# Estimates from a network trained on simulations for known or invented materials

With ML-r²SCAN+rVV10, we obtain for Si$_{10}$H$_{10}$AgClAu$_{4}$O$_{4}$S (P2$_{1}$2$_{1}$2, orthorhombic) a predicted least direct gap of 1.6 eV.
Calculations on Sr$_{7}$SnTl$_{6}$O$_{18}$ (R$\bar{3}$, rhombohedral) with ML-DFT (r2SCAN) yield a predicted least direct gap of 1.3 eV.
Calculations on AlLiCs$_{2}$F$_{6}$ (P$\bar{3}$m1, trigonal) with ML-r²SCAN+rVV10 yield a predicted least direct gap of 8.1 eV.
With ML-DFT (r2SCAN), we obtain for HfAg$_{2}$SiO$_{5}$ (I4/mmm, tetragonal) a predicted least direct gap of 1.6 eV.